The numbers that follow are not calculations or measurements: all are machine-learned estimates of what the specified method would give. Some random noise has been added.

For an interface holding a sheet density of 1.0e15 P atoms per cm² between Pd(001) and baddeleyite-type HfO<sub>2</sub>(111) (remark: not checked against measurements), surrogate r2SCAN meta-GGA gives the work of separation (relaxed separated slabs minus the joined interface, per unit area, with the impurity on its preferred side) as 0.13 J/m^2.
Method: surrogate r2SCAN+rVV10; property: relaxed separation work; structure: the Pt(001)/MgO(110) junction incorporating Zr at an areal density of 7.4 nm^-2 (remark: this method failed a lab check: a work of adhesion's change between two substrates); value: 2.6 J/m^2.
The value we adopt for the surrogate r2SCAN meta-GGA work of separation of Sn(100)/ZnO(10-10) with 11.9 atoms of O per square nanometre between film and substrate (remark: not checked against measurements) is 0.29 J/m^2.
With exchange and correlation described by surrogate r2SCAN+rVV10, the work of separation for the Sr(001)/SnO(001) interface with a sheet density of 3.5e14 H atoms per cm² (remark: this method failed a lab check: a work of adhesion's change between two substrates) is 0.5 J/m^2.
With the surrogate r2SCAN+rVV10 functional, the relaxed work of adhesion for Cu(111) bonded to ε-TaN-type TaN(11-20) with 1.3e15 atoms/cm² of Mn in between (remark: this method has passed no lab check, and failed one on pairs that react) works out to 3.43 J/m^2.
For Ga(010) deposited over Mg impurities at 8.3e14 cm⁻² on AlF<sub>3</sub>(10-10) (remark: not checked against measurements), the interfacial work of separation (both surfaces relaxed, impurity retained by the one that binds it more strongly) at the surrogate r2SCAN meta-GGA level of theory is about 0.8 J/m^2.
Here the interfacial work of separation (both surfaces relaxed, impurity retained by the one that binds it more strongly) for the TiN(001)/Ti-terminated Ti<sub>3</sub>SiC<sub>2</sub>(0001) boundary decorated with C impurities at 2.1e14 cm⁻² (remark: not checked against measurements) is given by surrogate r2SCAN meta-GGA as 2.2 J/m^2.
Note that the surrogate r2SCAN meta-GGA relaxed work of adhesion for Nb(110) in contact with Nb<sub>2</sub>O<sub>5</sub>(111) across an interface containing a sheet density of 1.1e15 B atoms per cm² (remark: not checked against measurements) is 0.96 J/m^2.
Entry for a layer of Ir(111) on a substrate of polar orthorhombic hafnia-type HfO<sub>2</sub>(110) with O at 5.5 atoms per nm² sandwiched between them (remark: not checked against measurements): surrogate r2SCAN meta-GGA work of separation (relaxed separated slabs minus the joined interface, per unit area, with the impurity on its preferred side) = about 0.51 J/m^2.
The surrogate r2SCAN meta-GGA data give the relaxed work of separation (impurity left on the energetically preferred surface) for Ag(111) deposited over an amount of N equivalent to 0.83 ML on WSi<sub>2</sub>(001) (remark: not checked against measurements) as 0.9 J/m^2.
For the work of separation after relaxation for tetragonal zirconia-type ZrO<sub>2</sub>(001) covered first with 12.9 atoms of O per square nanometre and then with Pt(111) (remark: this method failed a lab check: a work of adhesion's change between two substrates), the surrogate r2SCAN+rVV10 value is about 0.5 J/m^2.
With surrogate r2SCAN+rVV10, the work of separation for a layer of Ag(111) on a substrate of N-terminated Ta<sub>2</sub>N(-12-11) with 0.60 ML of Cr sandwiched between them (remark: this method has passed no lab check, and failed one on pairs that react) is 2.69 J/m^2.
In the case of Li(110) bonded to AlN(11-20) with an amount of F equivalent to 2/3 ML in between (remark: this method failed its lab check), the relaxed separation energy per unit area from surrogate r2SCAN+rVV10 is 1.92 J/m^2.
For the relaxed separation work of the Zn(0001)/rutile-type TiO<sub>2</sub>(110) junction incorporating 6.5 F atoms per square nanometre (remark: not checked against measurements), surrogate r2SCAN meta-GGA yields about 1.16 J/m^2.
If you need the relaxed film-substrate work of separation for Au(001) on RuSi(110) with a sheet density of 8.4e14 S atoms per cm² trapped beneath the film (remark: not checked against measurements), surrogate r2SCAN meta-GGA gives 0.69 J/m^2.
